At the ML-r2SCAN meta-GGA level, Ba2PtAuZn (space group P21/m) shows a predicted band gap of 0.00 eV.
According to ML-r2SCAN+U, K4AgYCl8 (space group Cmmm) has an energy of formation of -2.16 eV/atom.